Machine-learning estimates, not calculations

compound & theory & work of separation (WoS) [J/m²] \\
\hline
Tl(0001) [P6_3/mmc] deposited on ScPt(111) [Pm-3m] & ML-predicted r2SCAN+rVV10 & 1.75 \\